Approximate values from a learned model for real and hypothetical materials (not first-principles results)

[ML-r2SCAN with HSE06 band edges] CaGeO3 [I41/a], Li on the Ca site, at the defect's most favorable μ limit (remark: further charges may be stable): formation energy with Fermi level in mid gap = 1.07 eV
[ML-r2SCAN+rVV10 with HSE06 band edges] strontium hafnium sulfide Sr2HfS4 [Pbca], S-on-Sr antisite, at the defect's most favorable μ limit (remark: further charges may be stable): formation energy with Fermi level in mid gap = 1.50 eV